Q: What does ML-HSEsol give for CaSiAs2S6 in R-3?
A: The predicted band gap is 2.72 eV.

Q: What does ML-r2SCAN+U give for CaMg2F6 in P-31m?
A: The energy of formation is -3.89 eV per atom.

Q: What does ML-r2SCAN with HSE06 band edges give for ZrGe2 on Cd2SeTe(110) (remark: this method failed a lab check)?
A: The electron barrier is -0.18 eV.

Task: estimate the ML-r2SCAN+rVV10 result for a film of RbHoO2 (10-14) [R-3m] on La2O3 (0001) [P-3m1] (remark: this method failed a lab check).
Answer: work of separation 0.85 J/m²